# Properties predicted by machine learning (not first-principles results)

glassy Ge15.6Mg13.2Ti11.2O46.2N13.8 by an ML model of a learned potential => density ρ 3.83 g/cc